Approximate values from a learned model for real and hypothetical materials (not calculations):

Task: estimate the ML-r2SCAN+rVV10 result for amorphous Hf83La12Sc5 oxide (remark: a learned potential made the glass).
Answer: ΔE_form -3.76 eV atom⁻¹

Task: estimate the ML-r2SCAN+rVV10 with HSE06 band edges result for hexagonal BN (0001) grown on scheelite CaWO4 (001).
Answer: valence-band edge of BN above that of CaWO4 1.95 eV

Task: estimate the ML-DFT (r2SCAN) result for O solute in Pd at 550 K.
Answer: Gibbs energy of GB segregation -0.57 eV

Q: What does ML-DFT (r2SCAN) give for amorphous SiO2/HfO2 with an oxide layer of 50% Ag and 50% Nd (remark: a learned potential made the glass; this method failed a lab check; the HfO2 is largely crystalline)?
A: The Vth shift is -0.855 V.